Surrogate-model predictions

formula  space group  case  functional  remark  result
SnO2  P42/mnm  Co on interstitial sites in charge state +1, rutile  surrogate r2SCAN  -  migration barrier 0.45 eV
hexagonal La2O3  P-3m1  complex of Al on the La site and C in place of one La atom  ML-HSE06  -  defect-pair binding energy for Al_La(+1) + C_La(+1) → Al_La–C_La(+2) 0.65 eV
monoclinic HfO2  -  interstitially diffusing C in the +2 charge state  ML-predicted r2SCAN  -  activation energy for migration 1.28 eV
4H-SiC  -  P on the Si sublattice and the Cr_i defect side by side  ML-estimated HSE06  -  binding energy of the pair in charge state +3 -1.02 eV
zircon-type HfSiO4  -  Mo_Hf-P_Si complex  estimated HSE06  -  binding energy (positive if they attract) (between neutral defects) 2.19 eV
diamond (C)  -  interstitial H next to interstitial Mn  ML-HSE06  -  charge-neutral pair binding energy 3.61 eV
β-Ga2O3  -  O at an interstitial site directly beside the Ga monovacancy  ML-predicted HSE06  shallow levels aren't counted  charge transition level (0/-1) below the conduction band minimum 2.4 eV
silicon  -  F on Si's site next to Se on Si's site  ML-predicted HSE06  shallow levels aren't counted  CBM-referenced depth of ε(+2/+1) 0.98 eV
zinc-blende InP  -  Al on In's site next to Ga on P's site  estimated HSE06  -  pair binding energy (Al_In(0) + Ga_P(+2) → Al_In–Ga_P(+2)) 0.28 eV
α-Al2O3  -  complex of Be replacing an Al atom and W replacing an Al atom  ML-HSE06  -  association energy for Be_Al(-1) + W_Al(+2) → Be_Al–W_Al(+1) 1.18 eV
zinc-blende SiGe  F-43m  nearest-neighbour configuration of the B-on-Si substitution and one Fe atom in an interstitial position, an ordered alloy  ML-predicted HSE06  -  binding energy (positive if they attract) (B_Si(-1) + Fe_i(+1) + h⁺ → B_Si–Fe_i(+1)) 0.54 eV
wurtzite GaN  -  +1 state of interstitial Bi atoms  estimated r2SCAN  -  diffusion barrier 1.29 eV